# Learned estimates of DFT results for materials that may not exist (not calculations)

compound & symmetry & functional & predicted least direct gap with spin-orbit coupling [eV] \\
\hline
tetragonal PbSnO$_4$ & I4$_1$/a & ML-DFT-HSE06 & 1.52 \\
changchengite (IrBiS) & - & ML-DFT-HSE06 & 1.57 \\